Estimated by a model fitted to DFT

Task: estimate the ML-estimated HSE06 result for a nearest-neighbor pair of interstitial N and Sc in place of one Ti atom in rutile TiO2 in P42/mnm (remark: shallow levels aren't counted).
Answer: charge transition level (-1/-2) below the conduction band minimum 1.24 eV

Task: estimate the ML-HSE06 result for Mg substituting Si and migrating via a Si vacancy in charge state -4 in silicon.
Answer: hopping barrier for long-range diffusion 1.97 eV

Task: estimate the surrogate HSE06 result for a nearest-neighbor pair of Sc in place of one In atom and I substituting for O in c-In2O3 (remark: shallow levels aren't counted).
Answer: transition level for +3/+1 relative to the VBM 0.68 eV

Task: estimate the ML-predicted HSE06 result for the nearest-neighbour configuration of substitutional Cl on the Ge site and an extra Mn atom between lattice sites in germanium.
Answer: binding energy associated with Cl_Ge(0) + Mn_i(0) → Cl_Ge–Mn_i(0) 1.8 eV